| Formula | Theory | Remark | Young's modulus of elasticity [GPa] |
|---|---|---|---|
| amorphous indium-silicon-tellurium (17 at.% In, 8 at.% Si and 75 at.% Te) | ML-r2SCAN+rVV10 | a learned potential made the glass | 20.7 |